Within ML-r²SCAN+rVV10 with HSE06 band edges, perovskite NdScO3 (001) on trigonal SnS2 (0001) (remark: 4f levels left out) is found to have a valence band lineup (NdScO3 measured from SnS2) of 0.56 eV.